ML-r2SCAN predicts that orthorhombic B14 Li2 Mg6 Rh16 Y1 (space group Cmmm, #65) has a cohesive energy of 5.5 eV/atom.
ML-r2SCAN predicts that LiTe (space group F-43m) has a cohesive energy of 2.7 eV/atom.
ML-r2SCAN predicts that hexagonal Au1 Ge1 Y1 (space group P-62m, #189) has a cohesive energy of 4.7 eV/atom.
ML-r2SCAN predicts that tetragonal Ca1 Ir1 N1 (space group P42/mmc, #131) has a cohesive energy of 5.3 eV/atom.
ML-r2SCAN gives orthorhombic Al5 Ga1 Nb3 (space group Fdd2, #43) a cohesive energy of 4.8 eV/atom.
ML-r2SCAN predicts that monoclinic Ga1 In8 Sr3 (space group C2, #5) has a cohesive energy of 2.7 eV/atom.
ML-r2SCAN gives hexagonal Li7 Mg61 Y7 (space group P-62m, #189) a cohesive energy of 2.0 eV/atom.
ML-r2SCAN gives trigonal Ag11 Ca7 Ga2 Zn4 (space group P-3m1, #164) a cohesive energy of 2.6 eV/atom.
ML-r2SCAN predicts that monoclinic Ga2 N1 (space group Pm, #6) has a cohesive energy of 3.9 eV/atom.
ML-r2SCAN predicts that tetragonal Ru2 Zr13 (space group I4/m, #87) has a cohesive energy of 5.9 eV/atom.
ML-r2SCAN gives tetragonal Be2 Mg6 Pd1 Rh1 (space group I4/mmm, #139) a cohesive energy of 2.9 eV/atom.
ML-r2SCAN+rVV10 predicts that monoclinic Cd1 Ge1 H2 O4 (space group C2/m, #12) has a cohesive energy of 4.1 eV/atom.
ML-r2SCAN gives orthorhombic As1 Cu8 Ga16 Si7 (space group Immm, #71) a cohesive energy of 3.5 eV/atom.
ML-r2SCAN+rVV10 gives triclinic C11H5F4ZrO (space group P-1, #2) a cohesive energy of 5.8 eV/atom.
ML-r2SCAN+rVV10 predicts that orthorhombic Ag1 Sc1 Sr1 Te3 (space group Pnma, #62) has a cohesive energy of 4.1 eV/atom.
ML-r2SCAN gives cubic C4 Ti3 W1 (space group Pm-3m, #221) a cohesive energy of 7.4 eV/atom.
ML-r2SCAN predicts that tetragonal Cd1 Mg1 S4 Zn2 (space group I-42m, #121) has a cohesive energy of 3.3 eV/atom.
ML-r2SCAN predicts that Al3NiW28 (space group Cmm2) has a cohesive energy of 7.5 eV/atom.
ML-r2SCAN predicts that Na9Ni7Fe12O36 (space group C2/m) has a cohesive energy of 4.7 eV/atom.
ML-r2SCAN+rVV10 predicts that orthorhombic As4 B1 Th5 (space group Cmc21, #36) has a cohesive energy of 6.3 eV/atom.
ML-r2SCAN gives cubic O1 Y2 (space group Pa-3, #205) a cohesive energy of 5.7 eV/atom.
ML-r2SCAN gives orthorhombic Ag1 Hf4 La2 Rh1 (space group Amm2, #38) a cohesive energy of 5.4 eV/atom.
ML-r2SCAN predicts that monoclinic Ca3 Ge4 Ni2 (space group C2/m, #12) has a cohesive energy of 4.1 eV/atom.
ML-r2SCAN gives orthorhombic Ag1 Ge2 P1 (space group Cmcm, #63) a cohesive energy of 3.4 eV/atom.